Surrogate-model predictions for possibly hypothetical materials (not calculations).

| formula | symmetry | case | functional | coherence contribution to lattice thermal conductivity in percent |
|---|---|---|---|---|
| TiWO4 | P2/c, No. 13 | at 300 K | ML-r²SCAN+U | 5.1 |
| CaSnN2 | Pna21, No. 33 | at 300 K | ML-r2SCAN meta-GGA | 1.6 |
| Li2ScMn2FeO8 | I212121, No. 24 | at 300 K | ML-r²SCAN+U | 3.8 |
| ZnCdGaAgS4 | I-42m, No. 121 | at 300 K | ML-r2SCAN meta-GGA | 4.3 |
| Ba3Ge2TiO9 | P63/mmc, No. 194 | at 300 K | ML-r²SCAN+U | 14.1 |
| BaZn4(PO4)3F | P63, No. 173 | at 300 K | ML-r2SCAN meta-GGA | 31.1 |
| Na2SrAl4Si4O16 | Iba2, No. 45 | at 300 K | ML-r2SCAN meta-GGA | 24.3 |
| P2Te3 | Pmn21, No. 31 | at 300 K | ML-r²SCAN+rVV10 | 4.6 |
| KLi2NbS4 | C2, No. 5 | at 300 K | ML-r²SCAN+rVV10 | 25.7 |
| B3O4F | P3m1, No. 156 | at 300 K | ML-r2SCAN meta-GGA | 3.9 |
| Sr3HfO5 | P-1 | at 300 K | ML-r2SCAN meta-GGA | 14.7 |
| AlOCl | Pmmn, No. 59 | at 300 K | ML-r²SCAN+U+rVV10 | 0.7 |
| CaSc2GeO6 | R3, No. 146 | at 300 K | ML-r2SCAN meta-GGA | 6.1 |
| Yb2Si2O7 | Fd-3m, No. 227 | at 300 K | ML-r2SCAN meta-GGA | 8.0 |
| BaCo2OSe2 | Pmmn, No. 59 | at 300 K | ML-r2SCAN meta-GGA | 3.5 |
| NaCaAs | Cmcm, No. 63 | at 300 K | ML-r²SCAN+rVV10 | 4.3 |
| CsNbOCl4 | C2, No. 5 | at 300 K | ML-r²SCAN+rVV10 | 12.0 |
| La2S2Se | P-3m1 | at 300 K | ML-r2SCAN meta-GGA | 2.5 |
| Li3Ta3W2Fe5Ge5 | P-1, No. 2 | at 300 K | ML-r2SCAN meta-GGA | 2.2 |
| LaBiO3 | Pbcm, No. 57 | at 300 K | ML-r2SCAN meta-GGA | 11.4 |
| Hg2BeO3 | P21212, No. 18 | at 300 K | ML-r2SCAN meta-GGA | 11.6 |
| Na2PtTeSe6 | P-31c | at 300 K | ML-r2SCAN meta-GGA | 9.2 |
| KLaCoWO6 | P21, No. 4 | at 300 K | ML-r²SCAN+U | 12.6 |